Estimates for ideal, clean interfaces

- CuAlTe₂ (110)/ZnIn₂Te₄ (100) interface: estimated r2SCAN+rVV10 ideal work of separation (W_sep) 0.24 J m-2
- CdZnTe₂ (100) [zincblende (110)]/ZnO (0001)B interface: estimated r2SCAN+rVV10 ideal work of separation (W_sep) 0.88 J m-2
- R-3m RbTbSe2(0001) on C2/c Y2GeO5(110): estimated r2SCAN+rVV10 ideal work of separation (W_sep) 0.39 J m-2
- YPt₂ (110)/NiGe (001) interface: estimated r2SCAN+rVV10 ideal work of separation (W_sep) 2.91 J m-2